ML estimates for materials that may not exist

YMg2Al2 (I4/mmm)
functional: ML-PBEsol + spin-orbit coupling
electrical resistivity at 300 K: 17 μΩ·cm

HfSe2 monolayer on a 1T-TaSe2 electrode
functional: ML-r²SCAN+rVV10
unrelaxed separation energy per unit area: 0.3 J/m^2

yttrium vanadate (I41/a), Tm dopant on an Y site (Tm_Y)
functional: an ML model of the study of a defect (r²SCAN, against HSE06's band edges)
remark: further charges may be stable
mid-gap defect formation energy in the most favourable chemical-potential limit: 0.2 eV

a-Pr0.6P0.4O1.16N0.5 in contact with GaN
functional: ML-r²SCAN with hybrid band edges
remark: a learned potential made the glass; this method failed a lab check; 4f levels left out
electron barrier height: 2.1 eV

Cs2(NO3)(N3) (P21)
functional: ML-DFT (r2SCAN)
bulk modulus B0: 17 GPa

Sc3OsN (P3112)
functional: ML-DFT (PBEsol)
bulk modulus B0: 137 GPa

Th5GeSb4 (P4/mbm), interstitial Ge (Ge_i) diffusion, path: the easiest
functional: ML-r²SCAN+rVV10 on a learned potential's paths
diffusion barrier: 0.7 eV

GaAs/Hg0.4375Zn0.25Mg0.3125S0.6875Te0.3125 on GaAs(001)
functional: ML-HSE06 + spin-orbit coupling
remark: this method failed a lab check
conduction band step from GaAs to Hg0.4375Zn0.25Mg0.3125S0.6875Te0.3125: -0.5 eV

silicon magnesium titanium oxynitride glass (Mg/(Si+Mg+Ti) = 0.19, Ti/(Si+Mg+Ti) = 0.05, N/(N+O) = 0.25)
functional: ML-DFT (r2SCAN)
remark: a learned potential made the glass
estimated band gap (tail states included): 2.4 eV

amorphous Ti52Ge48 oxynitride with 34% N
functional: an ML model of a learned potential
density ρ: 4.2 g/cm^3

Sr7Mg5In4Si11O40 (P1)
functional: ML-DFT (r2SCAN)
remark: without LO-TO splitting
highest phonon wavenumber at q = 0 (without LO–TO splitting): 1064 cm-1

BaPb on amorphous HfO2
functional: ML-DFT (r2SCAN)
remark: a learned potential made the glass; this method failed a lab check
effective work function: 3.3 eV